# Predictions of a model fitted to DFT for known or invented materials

When a film of ZnSiAs2(110) on XeF2(101) is calculated with ML-r2SCAN+rVV10 with HSE06 band edges, the valence offset (film less substrate) is 1.85 eV.